Estimates, from a fitted model

Columns: ML-estimated electron affinity χ [eV]; ML-estimated bulk modulus B [GPa]
CH<sub>6</sub>NPdCl<sub>3</sub>, 3.93 14
CH<sub>6</sub>NGeF<sub>3</sub>, 1.99 15
potassium thulium magnesium telluride (KTmMgTe<sub>3</sub>), 1.93 24
AlH6CI3O, 2.42 9
CaNdEr<sub>3</sub>SeS<sub>6</sub>, 3.79 73
lithium beryllium bismuth antimonide (LiBeBi<sub>3</sub>Sb<sub>4</sub>), 4.09 40
Zn0.59Sn1.41N2, 4.37 140
cubic potassium rubidium sulfide (KRbS) [Fm-3m], 0.49 20
SiH<sub>6</sub>CI<sub>3</sub>N, 2.98 10
SbP, 4.22 42
Si0.75Ge0.25Ru, 4.32 200
cesium manganese zinc selenide (Cs<sub>6</sub>MnZn<sub>2</sub>Se<sub>6</sub>), 1.33 20
rubidium molybdenum oxide (Rb<sub>4</sub>MoO<sub>5</sub>), 0.60 32
trigonal manganese copper tin oxide (MnCu<sub>2</sub>SnO<sub>4</sub>) [P3<sub>1</sub>], 4.17 120
cesium rubidium silver antimonide (CsRb<sub>2</sub>Ag<sub>3</sub>Sb<sub>2</sub>), 2.11 18
CaGeN1.9C0.1, 1.42 120